Predictions of a model fitted to DFT for known or invented materials (not calculations)

We ran ML-r2SCAN shifted to the HSE06 gap on K2MgF4 (Pnma) and found that its optical absorption edge at 10 μm⁻¹ (direct transitions only) is 9.63 eV.
When SnMg2F6 (P-3m1) is calculated with ML-r2SCAN+rVV10 shifted to the HSE06 gap, the optical absorption edge at 10 μm⁻¹ (direct transitions only) is 5.46 eV.
We ran ML-r2SCAN shifted to the HSE06 gap on Sr4Th3PuN8 (R-3m) and found that its optical absorption edge at 10 μm⁻¹ (direct transitions only) is 2.13 eV.
We ran ML-r2SCAN shifted to the HSE06 gap on Mg2CeHfO6 (P21/c) and found that its optical absorption edge at 10 μm⁻¹ (direct transitions only) is 4.31 eV.
When Y4Sc2C3Se3 (C2/c) is calculated with ML-r2SCAN shifted to the HSE06 gap, the optical absorption edge at 10 μm⁻¹ (direct transitions only) is 1.58 eV.
When AlF3 (Fd-3m) is calculated with ML-r2SCAN shifted to the HSE06 gap, the optical absorption edge at 10 μm⁻¹ (direct transitions only) is 10.62 eV.
We ran ML-r2SCAN+U shifted to the HSE06 gap on Ba3NaCu2P3H2O13 (P1) and found that its optical absorption edge at 10 μm⁻¹ (direct transitions only) is 4.97 eV.
When Li2CdNpF8 (I-4) is calculated with ML-r2SCAN shifted to the HSE06 gap, the optical absorption edge at 10 μm⁻¹ (direct transitions only) is 6.86 eV.
When BaAlH5 (Pbcm) is calculated with ML-r2SCAN shifted to the HSE06 gap, the optical absorption edge at 10 μm⁻¹ (direct transitions only) is 4.75 eV.
We ran ML-r2SCAN shifted to the HSE06 gap on KRaBiO4 (I4mm) and found that its optical absorption edge at 10 μm⁻¹ (direct transitions only) is 3.24 eV.
When borcarite Ca4Mg[B4O6(OH)6](CO3)2 is calculated with ML-r2SCAN+rVV10 shifted to the HSE06 gap, the optical absorption edge at 10 μm⁻¹ (direct transitions only) is 8.29 eV.
We ran ML-r2SCAN+U shifted to the HSE06 gap on MgMn4O8 (C2/m) and found that its optical absorption edge at 10 μm⁻¹ (direct transitions only) is 3.78 eV.